Estimates, from a fitted model

Columns: ML-estimated band gap [eV]; ML-estimated thermal conductivity λ [W/(m K)]; ML-estimated characteristic Debye temperature [K]; ML-estimated bulk modulus [GPa]
Cu2SiO4, 2.60 5.4 479 96
CsMgBi, 0.18 2.0 158 18.4
La₃AsSe₅Br₂, 2.04 0.70 206 41.6
CsZn₂Bi₃O₇, 2.84 1.1 217 42.3
TbPPbSe₄, 1.38 0.72 179 38.4
CuAg₃Se₂, 0.56 0.28 162 62
ordered CdGe₀.₅Si₀.₅As₂, 1.07 3.4 260 71
Cs₁.₇Rb₀.₃Te, 3.23 0.60 102 11.1